Estimates, from a fitted model

# ML-estimated Debye temperature [kelvin]; ML-estimated highest phonon frequency [cm⁻¹]; ML-estimated mean atomic volume [Å³]; ML-estimated bulk modulus [GPa]
Ti$_4$Cu$_3$AgO$_{12}$: 568 720 10.05 210
Co0.3Cl0.7: 207 347 21.4 24
Pb$_{13}$Ni$_4$Ba$_3$: 148 156 26.7 45
IrNi (Cmcm, orthorhombic): 382 219 12.56 270
Ce$_{0.1}$Xe$_{0.9}$: 72.7 145 56.6 5.4
ScSmTe$_3$: 208 214 29.9 49
PW3: 313 419 14.55 300
TiInRu2: 374 237 15.36 210